Estimates for ideal, clean interfaces

[surrogate r2SCAN+rVV10] film of Cu6Sn5(100) on YAg(110): ideal work of separation (W_sep) = 2.36 J/m^2
[surrogate r2SCAN+rVV10] film of Ta2Si(112) on Ta2Ni(110): ideal work of separation (W_sep) = 6.22 J/m^2
[surrogate r2SCAN+rVV10] film of Fe3C(110) on CrB4(001): ideal work of separation (W_sep) = 4.4 J/m^2
[surrogate r2SCAN+rVV10] film of TbHg(110) on Be2C(111) (remark: this method failed a lab check: work of separation): ideal work of separation (W_sep) = 1.38 J/m^2
[surrogate r2SCAN+rVV10] film of BaAgSb(10-10) on GaF3(01-12): ideal work of separation (W_sep) = 0.71 J/m^2
[surrogate r2SCAN+rVV10] film of TiN(100) on orthorhombic SrZrO3(010) (remark: this method failed a lab check: work of separation): ideal work of separation (W_sep) = 2.19 J/m^2
[surrogate r2SCAN+rVV10] film of MgAg(100) on NiSi(011): ideal work of separation (W_sep) = 2.44 J/m^2
[surrogate r2SCAN+rVV10] film of Ta2C(0001) on SnSe(100) (Pnma) (remark: this method failed a lab check: work of separation): ideal work of separation (W_sep) = 2.38 J/m^2
[surrogate r2SCAN+rVV10] MgO(001) (rock salt type)–Pt(001) interface (remark: this method failed a lab check: a work of adhesion's change between two substrates): separation work = 1.12 J/m^2
[surrogate r2SCAN+rVV10] LaPO4(001) (monazite type)–Rh(001) interface (remark: this method failed a lab check: a work of adhesion's change between two substrates): separation work = 1.02 J/m^2
[surrogate r2SCAN+rVV10] P63/mmc Ta3AlC2(0001) on R-3m NaTmS2(0001) (remark: this method failed a lab check: work of separation): ideal work of separation (W_sep) = 1.33 J/m^2
[surrogate r2SCAN+rVV10] Nb2O5(110) (B-type pentoxide type)–Re(0001) interface (remark: this method failed a lab check: a work of adhesion's change between two substrates): separation work = 1.71 J/m^2
[surrogate r2SCAN+rVV10] film of Cs2PbCl6(110) on La2Hf2O7(110): ideal work of separation (W_sep) = 0.75 J/m^2
[surrogate r2SCAN+rVV10] film of ScNiSb(110) on RbN3(001): ideal work of separation (W_sep) = 0.79 J/m^2
[surrogate r2SCAN+rVV10] film of MnPt(110) on Hf3Ge2(110): ideal work of separation (W_sep) = 3.9 J/m^2
[surrogate r2SCAN+rVV10] film of CoSi2(110) on LiGa(111): ideal work of separation (W_sep) = 1.64 J/m^2